Estimates, from a fitted model

For each compound: ML-estimated highest phonon frequency [THz]; ML-estimated formation energy [eV per atom]
Cs2SeBr6 is 6.60 -1.08
CaBa2SO6 is 28.6 -2.81
Al0.95In0.05N is 23.4 -1.55
Cu2.49Zn0.51InS4 is 10.7 -0.54
CaIr0.61Rh0.39O3 is 20.3 -1.97
CoAlO3 is 22.3 -2.36
Bi2CoBr3Cl6 is 9.55 -0.90
Tl3Au is 2.97 -0.02
PPt3O4F3 is 32.7 -1.35
Tl2CF6 is 34.1 -2.01
Hf9I3N11 is 21.4 -1.72
RhVS4 is 12.7 -0.75
GaTlRb2F6 is 15.4 -2.77
WNi3O6 (No. 146) is 24.0 -1.65
AuSmSb2 is 4.53 -0.76
GaY3Li2O8 is 21.3 -3.15
Sc0.02Ti9.98Ga6C is 17.4 -0.52
Ba2TiGeO6 is 22.6 -3.00
SSrO2 is 26.2 -2.34
Fe12Zn2Ba2O22 is 22.7 -1.91
MgCsSb is 7.54 -0.69
AlNaB2O5 is 44.2 -2.84
FeZrO3 is 20.5 -2.81
Ga0.01Sc0.99H1.92 (Fm-3m) is 37.8 -0.70